Machine-learning estimates, not calculations

At the ML-r²SCAN+rVV10 level, HfO₂(100) [P4₂/nmc] on a CaSb₂O₆(101̄2) [P3̄1m] substrate shows a work of interfacial separation of 2 J/m².
At the ML-r²SCAN+rVV10 level, SrIn₂P₂(0001) [P6₃/mmc] on an Ag₂BaSnS₄(100) [I222] substrate shows a work of interfacial separation of 1.2 J/m².
At the ML-r²SCAN+rVV10 level, Ir(100) [Fm3̄m] on a RuB₂(110) [Pmmn] substrate shows a work of interfacial separation of 5.2 J/m².
At the ML-r²SCAN+rVV10 level, I41/amd MoB(001) on Fd-3m MgCu2(100) shows a work of interfacial separation of 3.2 J/m².
According to ML-r²SCAN+rVV10, Co(101̄0) [P6₃/mmc] on a CuGaS₂(110) [I4̄2d] substrate (remark: this method failed a lab check: work of separation) has a work of interfacial separation of 1.9 J/m².
At the ML-r²SCAN+rVV10 level, W(110) on SrMoO4(001) (scheelite structure) (remark: this method failed a lab check: a work of adhesion's change between two substrates) shows a work of separation (WoS) of 1.6 J/m².
At the ML-r²SCAN+rVV10 level, F-43m GaP(111)B on Fd-3m C(111) shows a work of interfacial separation of 3.7 J/m².
At the ML-r²SCAN+rVV10 level, YIr₂(100) [Fd3̄m] on a RbI(110) [Fm3̄m] substrate (remark: this method failed a lab check: work of separation) shows a work of interfacial separation of 0.7 J/m².
At the ML-r²SCAN+rVV10 level, TaSe₃(102̄) [P2₁/m] on a LiI(110) [Fm3̄m] substrate (remark: this method failed a lab check: work of separation) shows a work of interfacial separation of 0.2 J/m².
At the ML-r²SCAN+rVV10 level, K(110) on LiCl(001) (rock salt structure) (remark: this method failed a lab check: a work of adhesion's change between two substrates) shows a work of separation (WoS) of 0.3 J/m².
At the ML-r²SCAN+rVV10 level, Cr₃Si(110) [Pm3̄n] on a SrNb₂O₆(010) [P2₁/c] substrate (remark: this method failed a lab check: work of separation) shows a work of interfacial separation of 2.6 J/m².
At the ML-r²SCAN+rVV10 level, Pm-3m NdZn(100) on Im-3m Na(111) shows a work of interfacial separation of 1 J/m².